SrCS3 displays an ML-estimated volume per atom of 21.0 Å³/atom.